Estimates for ideal, clean interfaces

compound & theory & remark & W$_{sep}$ [J/m2] \\
\hline
P-3m1 Ag2BaS2(10-11) on I-42d MgSiAs2(001) & ML-estimated r²SCAN+rVV10 & - & 0.43 \\
Tc(0001) (P6$_{3}$/mmc)/GaAsO$_{4}$(0001) (P3$_{1}$21) & ML-estimated r²SCAN+rVV10 & this method failed a lab check: work of separation & 1.99 \\
BiTi$_{8}$O$_{7}$(010) (Cmmm)/BaNbO$_{3}$(100) (Pm-3m) & ML-estimated r²SCAN+rVV10 & - & 1.41 \\
I41md NbP(103) on Cmcm TaB(001) & ML-estimated r²SCAN+rVV10 & - & 3.5 \\
La$_{2}$BiO$_{2}$(101) (I4/mmm)/MnPd(110) (P4/mmm) & ML-estimated r²SCAN+rVV10 & - & 1.8 \\
I4/m Nb5Se4(110) on Pca21 ZrO2(110) & ML-estimated r²SCAN+rVV10 & this method failed a lab check: work of separation & 1.2 \\
Pm-3m NdZn(100) on I-42d AgGaTe2(110) & ML-estimated r²SCAN+rVV10 & this method failed a lab check: work of separation & 1.92 \\
TaS$_{2}$(0001) (P6$_{3}$/mmc)/LuPO$_{4}$(100) (I4$_{1}$/amd) & ML-estimated r²SCAN+rVV10 & this method failed a lab check: work of separation & 0.34 \\
Sn(100) coating on CaZrO$_{3}$(001) & ML-estimated r²SCAN+rVV10 & this method failed a lab check: a work of adhesion's change between two substrates & 0.72 \\
FeRh(110) (Pm-3m)/C(110) (Fd-3m) & ML-estimated r²SCAN+rVV10 & this method failed a lab check: work of separation & 4.23 \\
NdHg(111) (Pm-3m)/ZnGeN$_{2}$(100) (Pna2$_{1}$) & ML-estimated r²SCAN+rVV10 & this method failed a lab check: work of separation & 2.34 \\
I41/amd WB(001) on Pm-3m TbZn(100) & ML-estimated r²SCAN+rVV10 & - & 3.7 \\
Fd-3m LaRh2(110) on Fm-3m Yb(110) & ML-estimated r²SCAN+rVV10 & - & 2.48 \\
PdCu$_{3}$(111) (Pm-3m)/Cu$_{3}$Al(100) (Pmmn) & ML-estimated r²SCAN+rVV10 & - & 3.74 \\
Cr$_{3}$C$_{2}$(100) (Pnma)/PbTiO$_{3}$(100) (Pm-3m) & ML-estimated r²SCAN+rVV10 & this method failed a lab check: work of separation & 2.85 \\
Pt$_{2}$Ge$_{3}$(100) (Pnma)/LaBr$_{3}$(10-10) (P6$_{3}$/m) & ML-estimated r²SCAN+rVV10 & this method failed a lab check: work of separation & 0.47 \\
PtGe$_{2}$(110) (Pnnm)/YbHg(110) (Pm-3m) & ML-estimated r²SCAN+rVV10 & - & 2 \\
LaGa$_{2}$(10-12) (P6/mmm)/PbS(110) (Fm-3m) & ML-estimated r²SCAN+rVV10 & this method failed a lab check: work of separation & 1.47 \\
Nb$_{6}$C$_{5}$(110) (C2/m)/GaAs(111)B (F-43m) & ML-estimated r²SCAN+rVV10 & this method failed a lab check: work of separation & 2.45 \\
La(001) on HfSi2(111) (C49 structure) & ML-estimated r²SCAN+rVV10 & this method has passed no lab check, and failed one on pairs that react & 2.91 \\
AuSn(10-10) (P6$_{3}$/mmc)/TaN(11-20) (P-62m) & ML-estimated r²SCAN+rVV10 & - & 1.12 \\
Cmcm ZrSi(001) on I41/amd TiO2(101) & ML-estimated r²SCAN+rVV10 & this method failed a lab check: work of separation & 2.05 \\
TaB$_{2}$(10-11) (P6/mmm)/Pd$_{3}$S(001) (Cmcm) & ML-estimated r²SCAN+rVV10 & - & 2.85 \\
Sn(100) coating on MoB(112) & ML-estimated r²SCAN+rVV10 & this method has passed no lab check, and failed one on pairs that react & 1.94 \\